Learned estimates of DFT results for known or invented materials:

ML-r²SCAN with HSE06 band edges run on ordered Cd₀.₁₂₅Zn₀.₈₇₅Se (F4̄3m, No. 216), Sb_{Se} (remark: further charges may be stable) finished: E(0/1-) - E_VBM = 0.93 eV
ML-HSE06+D3 run on ZnCaTeSe (P3m1, No. 156) finished: predicted energy band gap = 2.27 eV
ML-r²SCAN+rVV10 run on ScAgAc₂Te₅ (Cmc2₁, No. 36) finished: hole effective mass = 0.48 mₑ
ML-r²SCAN+rVV10 run on a-Hf-Si-La-O (cation ratio Hf:Si:La = 38:35:27) (remark: a learned potential made the glass) finished: Young's modulus = 94 GPa